# Properties predicted by machine learning for real and hypothetical materials

When Fd-3m YIr2(100) on R-3m Sb2Te3(0001) is calculated with ML-r²SCAN+rVV10 with HSE06 band edges (remark: this method failed a lab check), the φBn is 0.04 eV.
When enargite-type Cu3PSe4(010) contacted by tetragonal Mo2N(100) is calculated with ML-r²SCAN+rVV10 with HSE06 band edges (remark: this method failed a lab check), the φBn is 0.59 eV.
We ran ML-r²SCAN+rVV10 with HSE06 band edges on P63/mmc Ho(10-10) on Pmc21 InGaN2(010) [wurtzite (10-10)] (remark: this method failed a lab check; 4f levels left out) and found that its φBn is -0.09 eV.
We ran ML-r²SCAN+rVV10 with HSE06 band edges on orthorhombic LaYO3(100) contacted by cubic PrH2(110) (remark: this method failed a lab check; 4f levels left out) and found that its φBn is 1.98 eV.
We ran ML-r²SCAN+rVV10 with HSE06 band edges on Fm-3m NiSi2(110) on P42/mnm Bi2MgO6(110) (remark: this method failed a lab check) and found that its φBn is -0.96 eV.
We ran ML-r²SCAN+rVV10 with HSE06 band edges on cubic LaN(100) contacted by tetragonal Hf5Te4(110) (remark: this method failed a lab check) and found that its φBn is -0.54 eV.
We ran ML-r²SCAN+rVV10 with HSE06 band edges on cubic AlP(110) contacted by monoclinic CuAl(11-2) (remark: this method failed a lab check) and found that its φBn is 0.73 eV.
We ran ML-r²SCAN+rVV10 with HSE06 band edges on Pm-3m FeCo(110) on Pnna BiTaO4(010) (remark: this method failed a lab check) and found that its φBn is 1.80 eV.
When hexagonal GaN(10-10) contacted by cubic LuPd(100) is calculated with ML-r²SCAN+rVV10 with HSE06 band edges (remark: this method failed a lab check), the φBn is 0.97 eV.
We ran ML-r²SCAN+rVV10 with HSE06 band edges on emplectite BiCuS2(001) contacted by orthorhombic AuSn4(001) (remark: this method failed a lab check) and found that its φBn is -0.02 eV.
When tetragonal CaO2(001) contacted by tetragonal TiH2(101), fit 2 is calculated with ML-r²SCAN+rVV10 with HSE06 band edges (remark: this method failed a lab check), the φBn is 3.28 eV.
When orthorhombic YAlO3(001) contacted by hexagonal NbN(10-11) is calculated with ML-r²SCAN+rVV10 with HSE06 band edges (remark: this method failed a lab check), the φBn is 2.95 eV.